# Values estimated by a neural network for possibly hypothetical materials (not first-principles results)

PbZr0.25Ge0.75O3/LaLuO3 grown on KTaO3(001)
functional: an ML model of a dielectric-dependent hybrid+SOC
remark: this method failed a lab check
ΔE_v (PbZr0.25Ge0.75O3 relative to LaLuO3): 0.20 eV

KTaO3/PbSn0.25Ti0.75O3 on CaTiO3(001)
functional: an ML model of a dielectric-dependent hybrid+SOC
remark: this method failed a lab check
ΔE_v (KTaO3 relative to PbSn0.25Ti0.75O3): -1.47 eV

LaAl0.25Ga0.75O3/LaAlO3 on BiAlO3(001)
functional: an ML model of a dielectric-dependent hybrid+SOC
remark: this method failed a lab check
ΔE_v (LaAl0.25Ga0.75O3 relative to LaAlO3): 0.02 eV

β-Al0.5Ga1.5O3/β-Al1.25Ga0.75O3 grown on β-Al1.25In0.5Ga0.25O3(001)
functional: an ML model of a dielectric-dependent hybrid+SOC
remark: this method failed a lab check
ΔE_v (β-Al0.5Ga1.5O3 relative to β-Al1.25Ga0.75O3): 0.22 eV